According to ML-r²SCAN, BPd2RhSr in P4/mmm, tetragonal has a K of 133 GPa.
At the ML-r²SCAN level, Er2ScSe4 in Pnma, orthorhombic shows a K of 66 GPa.
According to ML-r²SCAN, BiMg2Cu4 in I4/mmm has a K of 78 GPa.
At the ML-r²SCAN+rVV10 level, C14H14Ni2O2N4 in P-1, triclinic shows a K of 13 GPa.